Estimates, from a fitted model

Table. ML-estimated refractive index n.
Ba4HfRu3O12 (space group #166) is 2.45
ZnFeH4NF5 is 1.49
Ca2GeB2O7 is 1.75
ZnSb2H2F14 is 1.40
Li3MgC2BrO6 is 1.57
Cs2MoH4O6 is 1.62
KAg3S2 is 2.55
K7Nb3F22 is 1.43
(ReH4)2Mn2(SeO4)3 is 1.91
Ca1.03Mn0.84Mg0.115Co0.0009Fe0.0141C2O6 is 1.69
HfSi3NiO9 is 1.72
LaTbO3 is 2.08
LaH2Br (space group #166) is 2.24
AsH8CBrO3 is 1.63
CaZr(BO3)2 (calcium zirconium borate) is 1.81
Na3Pr2Cl3O12 is 1.60
CaGe2PbO7 is 1.91
Pb0.33Cd0.1623Mg0.3787Sr0.129F2 is 1.57
Na6In2Ge5O16 is 1.65
TlBTe2Se7 is 3.38
KCs0.12Li1.88H6N3 is 1.58
TlICl2 is 2.11
ZnS2N2 is 2.09
Pb2CF2O3 is 1.96
NiAg3C2BrO6 is 1.94
Cs3HfFe3F13 is 1.49
Co3B2(SiO4)3 is 1.76
AgPdCl6 is 2.72
Pb0.552Cd0.0546Cu0.2184Sr0.175F2 is 1.66
K4CrSnP2O12 is 1.68
Na2PdO2 is 2.10